Estimated by a model fitted to DFT

| Compound | Functional | Remark | Work of separation [J m-2] |
|---|---|---|---|
| Nb$_4$N$_5$(100) (I4/m)/TaRu(110) (P4/mmm) junction | ML-predicted r2SCAN+rVV10 | - | 3.7 |
| HfSe$_3$(001) (P2$_1$/m)/ZnGeP$_2$(110) (I$\bar{4}$2d) junction | ML-predicted r2SCAN+rVV10 | - | 0.4 |
| I4/mmm In(101) on Fm-3m ZrB12(111) | ML-predicted r2SCAN+rVV10 | - | 2 |
| P-62m TaN(11-20) on Fm-3m LaSe(100) | ML-predicted r2SCAN+rVV10 | - | 2.2 |
| CuPd(110)–WSi$_2$(001) interface | ML-predicted r2SCAN+rVV10 | this method has passed no lab check, and failed one on pairs that react | 4 |
| Cmcm ZrSi2(021) on P42/mnm TaO2(100) | ML-predicted r2SCAN+rVV10 | - | 1.4 |
| Ca$_2$Pt$_3$O$_8$(0001) (R$\bar{3}$m)/Cu$_2$O(111) (Pn$\bar{3}$m) junction | ML-predicted r2SCAN+rVV10 | - | 0.9 |
| Nb(111) (Im$\bar{3}$m)/SiGe(110) (F$\bar{4}$3m) junction | ML-predicted r2SCAN+rVV10 | this method failed a lab check: work of separation | 4.1 |
| Ta$_2$Si(211) (I4/mcm)/BP(100) (F$\bar{4}$3m) junction | ML-predicted r2SCAN+rVV10 | this method failed a lab check: work of separation | 3.8 |
| Pm-3m PdCu3(100) on P-421c Pd4S(001) | ML-predicted r2SCAN+rVV10 | - | 3.7 |
| K$_2$SnCl$_6$(100) (Fm$\bar{3}$m)/HfZrO$_4$(001) (P2$_1$) [ferroelectric hafnia (100)] junction | ML-predicted r2SCAN+rVV10 | - | 0.4 |
| FeNi$_3$(100) (Pm$\bar{3}$m)/W$_2$C(111) (Pbcn) junction | ML-predicted r2SCAN+rVV10 | - | 4.6 |
| ScSi(111) (Cmcm)/Cr$_2$AlC(0001) (P6$_3$/mmc) junction | ML-predicted r2SCAN+rVV10 | - | 3.9 |
| ZnF$_2$(110) (P4$_2$/mnm)/AlP(110) (F$\bar{4}$3m) junction | ML-predicted r2SCAN+rVV10 | - | 1.5 |
| Pm-3m BaSnO3(100) on Fm-3m CrN(100) | ML-predicted r2SCAN+rVV10 | - | 3.3 |
| ZrO$_2$(100) (P4$_2$/nmc)/AlAsO$_4$(10$\bar{1}$2) (P3$_1$21) junction | ML-predicted r2SCAN+rVV10 | - | 1.6 |